Formula	Functional	Valence offset (film less substrate) [eV]
Ga₂O₃(100) (C2/m) on a Mg₃NF₃(100) (Pm3̄m) substrate	ML-r2SCAN+rVV10 with HSE06 band edges	-1.2
HfO₂(111) (Fm3̄m) on a MoSe₂(0001) (P6₃/mmc) substrate	ML-r2SCAN+rVV10 with HSE06 band edges	-2.4